Properties predicted by machine learning (not first-principles results).

Compound  Symmetry  Case  Theory  Remark  Result
BaNdGaO4  P212121  Zr on Nd's site, in the growth that favours it most  ML-r2SCAN with HSE06 band edges  further charges may be stable  formation energy with Fermi level at valence band top (charge +1) -1.30 eV
Ba2GaNbO6  R-3m  -  ML-r²SCAN  -  r2SCAN gap without the coupling 3.52 eV
NiC3  P6_3/mmc  -  ML-r²SCAN  -  bulk over shear modulus 2.01
CdH19C21N6Cl  P21  -  ML-r2SCAN+rVV10  -  electron density of states mass 6.8 m_e
LaAlGe2O7  C2  -  ML-HSE  -  birefringence 0.046
damiaoite (PtIn2)  -  -  ML-r²SCAN  -  vibrational free energy (50 K) 19.2 meV/atom
Nb3Ge5  I4/mcm  -  ML-r²SCAN  -  interband ε2 (1.5 eV) 27.0
BaB2C2  I4/mcm  -  ML-r²SCAN  -  electron Frohlich coupling 0.44
Sr2Pt3Zn4Al  P-4m2  -  ML-r²SCAN  -  interband ε2 (3 eV) 8.5
Ca9Yb2Lu4Te3O15  C2/m  -  ML-r²SCAN  -  formation energy with spin-orbit coupling -3.18 eV/atom
BaSnTe3  C2/m  -  ML-r2SCAN+rVV10  -  Debye temperature 122 K
RbNaAgSb  Im-3  -  ML-r²SCAN  -  Young's modulus 28.0 GPa
AlRhCu  Cmcm  -  ML-r²SCAN  -  density 8.19 g/cm³
HfZrNiCu  Amm2  -  ML-r²SCAN  -  reflectance (650 nm) 56.7 %
Cu3Co4Al  I4/mmm  -  ML-r²SCAN  -  highest plasma frequency 5.17 eV
Ac2Mn3NO2F6  P-1  -  ML-r²SCAN  -  magnetisation 0.001 T